Estimated by a model fitted to DFT

{"compound": "β-Ga2O3", "space_group": "C2/m, monoclinic", "system": "arsenic incorporated on the gallium sublattice paired with zinc incorporated on the gallium sublattice (AsGa–ZnGa)", "method": "ML-estimated HSE06 hybrid DFT", "pair binding energy (isolated defects minus complex) for (As_Ga–Zn_Ga)⁺ formed from As_Ga²⁺ + Zn_Ga⁻ [eV]": 1.01}
{"compound": "rutile TiO2", "space_group": "P42/mnm, tetragonal", "system": "indium incorporated on the titanium sublattice paired with tin incorporated on the titanium sublattice (InTi–SnTi)", "method": "estimated HSE06 hybrid DFT", "pair binding energy (isolated defects minus complex) for (In_Ti–Sn_Ti)⁺ formed from In_Ti⁺ + Sn_Ti⁰ [eV]": -0.03}
{"compound": "alpha-Al2O3", "system": "beryllium incorporated on the aluminum sublattice paired with hafnium incorporated on the aluminum sublattice (BeAl–HfAl)", "method": "estimated HSE06 hybrid DFT", "pair binding energy (isolated defects minus complex) for neutral pair from neutral constituents [eV]": 6.43}
{"compound": "2H-AlN", "system": "arsenic incorporated on the nitrogen sublattice paired with a missing nitrogen atom (AsN–VN)", "method": "surrogate HSE06 hybrid DFT", "pair binding energy (isolated defects minus complex) for neutral pair from neutral constituents [eV]": 0.94}
{"compound": "monoclinic HfO2", "space_group": "P21/c", "system": "S on O's site next to Y on Hf's site", "method": "ML-HSE06 hybrid DFT", "pair binding energy (isolated defects minus complex) for (S_O–Y_Hf)⁵⁺ formed from S_O⁶⁺ + Y_Hf⁻ [eV]": 1.65}
{"compound": "wurtzite GaN", "space_group": "P63mc, hexagonal", "system": "carbon incorporated on the gallium sublattice paired with an oxygen interstitial defect (C_Ga–O_i)", "method": "estimated HSE06 hybrid DFT", "pair binding energy (isolated defects minus complex) for (C_Ga–O_i)⁺ formed from C_Ga⁺ + O_i⁰ [eV]": 1.42}
{"compound": "diamond (C)", "system": "substitutional germanium atom paired with a nitrogen interstitial defect (Ge_C–N_i)", "method": "ML-estimated HSE06 hybrid DFT", "pair binding energy (isolated defects minus complex) for (Ge_C–N_i)⁺ formed from Ge_C⁰ + N_i⁺ [eV]": 0.53}
{"compound": "cubic CdTe", "system": "titanium incorporated on the cadmium sublattice paired with tungsten incorporated on the cadmium sublattice (TiCd–WCd)", "method": "surrogate HSE06 hybrid DFT", "pair binding energy (isolated defects minus complex) for (Ti_Cd–W_Cd)²⁺ formed from Ti_Cd⁺ + W_Cd⁺ [eV]": 0.09}
{"compound": "4H-SiC", "system": "boron incorporated on the silicon sublattice paired with a nitrogen interstitial defect (B_Si–N_i)", "method": "surrogate HSE06 hybrid DFT", "pair binding energy (isolated defects minus complex) for EF at the CBM [eV]": 0.38}
{"compound": "CaF2", "space_group": "Fm-3m", "system": "Li on Ca's site next to Sc on Ca's site", "method": "estimated HSE06 hybrid DFT", "pair binding energy (isolated defects minus complex) for (Li_Ca–Sc_Ca)²⁻ formed from Li_Ca⁻ + Sc_Ca⁻ [eV]": -0.21}
{"compound": "Si2N2O", "space_group": "Cmc21, orthorhombic", "system": "aluminum incorporated on the silicon sublattice paired with zinc incorporated on the silicon sublattice (AlSi–ZnSi)", "method": "ML-HSE06 hybrid DFT", "pair binding energy (isolated defects minus complex) for (Al_Si–Zn_Si)³⁻ formed from Al_Si⁻ + Zn_Si²⁻ [eV]": -1.51}
{"compound": "diamond-cubic Ge", "space_group": "Fd-3m, cubic", "system": "substitutional phosphorus atom paired with a chlorine interstitial defect (P_Ge–Cl_i)", "method": "surrogate HSE06 hybrid DFT", "pair binding energy (isolated defects minus complex) for neutral pair from neutral constituents [eV]": 0.68}
{"compound": "tetragonal SrTiO3", "space_group": "I4/mcm", "system": "Ta on Sr's site next to W on Ti's site", "method": "ML-predicted HSE06 hybrid DFT", "pair binding energy (isolated defects minus complex) for (Ta_Sr–W_Ti)⁺ formed from Ta_Sr⁺ + W_Ti⁰ [eV]": 0.09}
{"compound": "baddeleyite (ZrO2)", "system": "rhenium incorporated on the zirconium sublattice paired with silicon incorporated on the zirconium sublattice (ReZr–SiZr)", "method": "surrogate HSE06 hybrid DFT", "pair binding energy (isolated defects minus complex) for (Re_Zr–Si_Zr)²⁻ formed from Re_Zr⁻ + Si_Zr⁻ [eV]": 0.17}
{"compound": "ordered Hf0.5Zr0.5O2", "space_group": "Pc, monoclinic", "system": "gallium incorporated on the hafnium sublattice paired with germanium incorporated on the zirconium sublattice (GaHf–GeZr), an ordered alloy", "method": "ML-estimated HSE06 hybrid DFT", "pair binding energy (isolated defects minus complex) for (Ga_Hf–Ge_Zr)⁺ formed from Ga_Hf⁰ + Ge_Zr⁺ [eV]": 0.42}
{"compound": "InGaZnO4", "space_group": "P2/m", "system": "Ba on In's site next to Li on Zn's site, an ordered alloy", "method": "ML-predicted HSE06 hybrid DFT", "pair binding energy (isolated defects minus complex) for neutral pair from neutral constituents [eV]": 0.6}
{"compound": "2H-MoS2", "system": "aluminum incorporated on the molybdenum sublattice paired with germanium incorporated on the molybdenum sublattice (AlMo–GeMo)", "method": "ML-estimated HSE06 hybrid DFT", "pair binding energy (isolated defects minus complex) for EF at the CBM [eV]": -1.41}
{"compound": "cubic In2O3", "system": "indium divacancy (VIn–VIn)", "method": "estimated HSE06 hybrid DFT", "pair binding energy (isolated defects minus complex) for EF at the CBM [eV]": -0.53}
{"compound": "rutile SnO2", "space_group": "P42/mnm", "system": "Ca on Sn's site next to Ga on O's site", "method": "estimated HSE06 hybrid DFT", "pair binding energy (isolated defects minus complex) for (Ca_Sn–Ga_O)⁻ formed from Ca_Sn²⁻ + Ga_O⁺ [eV]": 1.79}
{"compound": "low quartz (SiO2)", "system": "carbon incorporated on the silicon sublattice paired with scandium incorporated on the silicon sublattice (CSi–ScSi)", "method": "estimated HSE06 hybrid DFT", "pair binding energy (isolated defects minus complex) for (C_Si–Sc_Si)⁻ formed from C_Si⁰ + Sc_Si⁻ [eV]": 0.73}
{"compound": "rhombohedral LaAlO3", "space_group": "R-3c", "system": "Be on Al's site next to Br on O's site", "method": "ML-predicted HSE06 hybrid DFT", "pair binding energy (isolated defects minus complex) for (Be_Al–Br_O)²⁺ formed from Be_Al⁺ + Br_O⁺ [eV]": 1.42}
{"compound": "alpha-quartz GeO2", "space_group": "P3121", "system": "Na on Ge's site next to Sn on Ge's site", "method": "surrogate HSE06 hybrid DFT", "pair binding energy (isolated defects minus complex) for (Na_Ge–Sn_Ge)²⁻ formed from Na_Ge²⁻ + Sn_Ge⁰ [eV]": 0.32}
{"compound": "diamond cubic Si", "space_group": "Fd-3m", "system": "interstitial O next to interstitial vanadium (V, which isn't a vacancy)", "method": "ML-predicted HSE06 hybrid DFT", "pair binding energy (isolated defects minus complex) for neutral pair from neutral constituents [eV]": 0.66}
{"compound": "cubic GaAs", "system": "chlorine incorporated on the arsenic sublattice paired with nitrogen incorporated on the arsenic sublattice (ClAs–NAs)", "method": "surrogate HSE06 hybrid DFT", "pair binding energy (isolated defects minus complex) for neutral pair from neutral constituents [eV]": 0.38}